Surrogate-model predictions

ML-r2SCAN+rVV10 predicts that MnIr(110) [P4/mmm] on a NiSb(101̄1) [P6₃/mmc] substrate has a work of separation of 3.5 J/m². ML-r2SCAN+rVV10 gives Rh(111) [Fm3̄m] on a CdCN₂(011̄2) [R3̄m] substrate (remark: this method failed a lab check: work of separation) a work of separation of 1.3 J/m².